Surrogate-model predictions

formula; space group; system; method; remark; result
zinc-blende GaAs; -; Ni occupying one Ga site directly beside Cu substituting for Ga; ML-predicted HSE06; -; energy gain upon Cu_Ga(0) + Ni_Ga(0) → Cu_Ga–Ni_Ga(0) 0.19 eV
silicon; -; complex of Pd at a Si site and Sn in place of one Si atom; ML-predicted HSE06; -; energy gain upon Pd_Si(+1) + Sn_Si(0) → Pd_Si–Sn_Si(+1) 0.24 eV
monoclinic HfO2; -; Li substituting for Hf in the first coordination shell of Sn substituting for Hf; estimated HSE06; -; binding energy (positive if they attract) (Fermi level at the conduction band's bottom) -0.83 eV
orthorhombic Si2N2O; -; Te replacing a N atom next to a Be atom at an interstitial site; ML-estimated HSE06; -; binding energy evaluated at the valence band's top -1.4 eV
AlN; P63mc; vacancy-mediated Re diffusion, wurtzite, on Al's site, paired with a vacancy of Al, charge -1; ML-predicted r2SCAN; -; hopping barrier for long-range diffusion 3.15 eV
germanium; -; interstitial Li next to interstitial Li; surrogate HSE06; -; energy gain upon Li_i(+1) + Li_i(+1) + 2 e⁻ → Li_i–Li_i(0) 0 eV
ZnSe; F-43m; migration of interstitial Pd, zinc-blende, charge +2; ML-predicted r2SCAN; -; activation energy for migration 0.74 eV
rutile SnO2; P42/mnm; 1NN complex of Mn at an interstitial site with an extra H atom between lattice sites; ML-HSE06; -; reaction energy gain for H_i(+1) + Mn_i(+3) → H_i–Mn_i(+4) -0.86 eV
zinc-blende SiGe; F-43m, #216; chromium interstitial next to the vanadium interstitial, modeled as an ordered alloy; estimated HSE06 hybrid DFT; -; binding energy of the complex ((Cr_i-vanadium_i) (q = 0) formed from Cr_i (q = 0) + vanadium_i (q = 0), positive if bound) 0.97 eV
hexagonal La2O3; P-3m1; As on O's site next to a vacancy of La; ML-estimated HSE06; -; pair binding energy (As_O(+3) + v_La(-3) → As_O–v_La(0)) 3.65 eV
3C-SiC; F-43m; F at a C site beside B at a C site; ML-HSE06; -; association energy for B_C(-1) + F_C(+3) → B_C–F_C(+2) 1.59 eV
alpha-quartz SiO2; P3221; F_O substitutional defect and substitutional P on the O site side by side; estimated HSE06; -; binding energy (positive if they attract) (Fermi level at the conduction band's bottom) 0 eV
2H-MoS2; -; Mn substituting for Mo next to a vacancy on the S site; surrogate HSE06; shallow levels aren't counted; (+1/0) level measured from the valence band maximum 0.06 eV
YOF; R-3m; antimony migration by the interstitial mechanism, rhombohedral, charge -1; ML-estimated r2SCAN; -; activation energy for migration 1.17 eV
α-Al2O3; -; extra, interstitial nickel atom beside an extra, interstitial manganese atom; ML-estimated HSE06; shallow levels aren't counted; ε(0/-1) − E_V 7.06 eV
zinc-blende GaP; -; Se at a P site next to Y at a Ga site; ML-estimated HSE06; -; association energy for Se_P(+1) + Y_Ga(0) → Se_P–Y_Ga(+1) 0.13 eV